Within ML-r2SCAN meta-GGA, Ca2La6Hf3As2O20 in Pnma, No. 62 is found to have an ion-clamped dielectric constant of 4.41.
Li5ScS4 (lithium scandium sulfide) in Pmmn, No. 59 was studied in ML-r2SCAN meta-GGA, where its E_f equals -1.66 eV atom⁻¹.